Output of a DFT surrogate (not calculations).

Task: estimate the ML-r2SCAN+rVV10 result for Cs4Zn7SnSb8As2 in C2/m.
Answer: permittivity at 633 nm (ε1) 12.9